Neural-network predictions for real and hypothetical materials.

ML-r2SCAN meta-GGA gives a-SiScOxNy (Si:Sc = 80:20, O:N = 81:19) (remark: a learned potential made the glass) a predicted bandgap with tail states of 3.44 eV.

ML-r2SCAN meta-GGA predicts that NaNiNpS3 [Cmcm] (remark: without LO-TO splitting) has a highest optical phonon frequency at Γ of 334 cm⁻¹.

ML-r2SCAN meta-GGA gives cubic Ge32OSe31(100) [Pm-3m, cubic] a work function of 4.46 eV.

ML-r2SCAN meta-GGA predicts that the a-Al2O3/NiPd interface (remark: a learned potential made the glass) has an unrelaxed work of separation of 1.26 J/m².

ML-r2SCAN meta-GGA predicts that tetragonal Li6Al3Cu9Sn5Rh8 [P4mm, tetragonal] has a compression modulus of 128 GPa.

ML-DD-RSH-CAM with spin-orbit coupling gives rhombohedral K3Sc3NpTe8 [R-3m, rhombohedral] a predicted energy band gap of 1.56 eV.

ML-r²SCAN+rVV10 predicts that HoS(100) deposited on BAs(110) (remark: this method failed a lab check) has a work of separation of 1.45 J/m².

ML-HSE06 hybrid DFT predicts that triclinic Ge6H15Cl2N [P-1, triclinic] has a predicted energy band gap of 4.55 eV.

ML-r²SCAN+rVV10 gives a Sn(101) contact to monolayer phosphorene an unrelaxed work of separation W_sep of 0.45 J/m².

ML-r²SCAN+rVV10 gives monoclinic K2LaYTe4 [P2/m, monoclinic] an electron effective mass of 0.56 m₀.

ML-r2SCAN meta-GGA gives triclinic Ba2Sr2Hf2Zr3O14 [P-1, triclinic] a predicted energy band gap of 4.03 eV.

ML-r2SCAN meta-GGA predicts that the (21-1) surface of Mg8Sc6Ca [P2/m] has a work function of 3.51 eV.

ML-r2SCAN meta-GGA predicts that Ni2CuZn5 [I4/mmm] has an ωp of 7.04 eV.

ML-r²SCAN with HSE06 band edges predicts that a Si-on-Zr substitution in monoclinic ZrO2 [P21/c, monoclinic] (remark: further charges may be stable) has a (0/+) level relative to the valence band maximum of 0.88 eV.

ML-r²SCAN+rVV10 gives orthorhombic InGaSe3 [Cmc21, orthorhombic] an enthalpy of formation of -0.69 eV per atom.

ML-r2SCAN meta-GGA predicts that monoclinic CaPb2RuO6 [P21/c, monoclinic] has a predicted energy band gap of 0.11 eV.

ML-r²SCAN+rVV10 predicts that monoclinic Sr2Al2Se5 [C2/c, monoclinic] (evaluated at temperature T = 300 K) has an isotopically pure lattice thermal conductivity of 0.99 W m⁻¹ K⁻¹.

ML-HSE06 with spin–orbit coupling gives GaAs/AlAs0.1875P0.8125 on In0.125Al0.875P(001) (remark: this method failed a lab check) a valence band offset (GaAs relative to AlAs0.1875P0.8125) of 1.12 eV.

ML-r2SCAN meta-GGA predicts that the a-ZrO2/crystalline NbW interface, with 7 interfacial O atoms per nm² (remark: a learned potential made the glass; this method failed a lab check) has an effective work function of 4.12 eV.

ML-HSE06 hybrid DFT gives monoclinic RbNa4Li3HfTi3S12 [P21/m, monoclinic] an ε_inf of 5.24.

ML-r2SCAN meta-GGA predicts that cubic Ca6Pb2NF [Fm-3m, cubic] has an ε_inf of 15.0.

ML-r2SCAN meta-GGA gives amorphous Sb43Y31Cu26 oxide (remark: a learned potential made the glass) a ΔEf of -2.35 eV per atom.

ML-r2SCAN meta-GGA gives CaPdF6 [P-1] (remark: without LO-TO splitting) a highest optical phonon frequency at Γ of 613 cm⁻¹.

ML-HSE06 hybrid DFT predicts that monoclinic Ba3W2O9(10-2) [C2/c, monoclinic] (from the bulk band edges) has an E_vac − E_VBM of 7.10 eV.